* (203̄)-oriented monoclinic Sc₃Bi₃Sb₂S₁₂ surface (C2/c): ML-RPBE energy of hydrogen adsorption with the revised Perdew–Burke–Ernzerhof (RPBE) functional 0.38 eV
* (221)-oriented tetragonal CsMg₃PTe₂ surface (P4₂/mmc): an ML model of the study of adsorption in HSE06 (starting from r²SCAN+rVV10's structures) ΔE_ads(CO) at the HSE06 level -0.31 eV
* (101)-oriented tetragonal ScTa₂Pd₄ surface (I4/mmm): ML-BEEF-vdW, on RPBE's structures ΔE_ads of N* (DFT, BEEF-vdW) -1.79 eV
* (001)-oriented tetragonal Y₅AsS₄ surface (I4/mmm): ML-r²SCAN r²SCAN adsorption energy of H 0.23 eV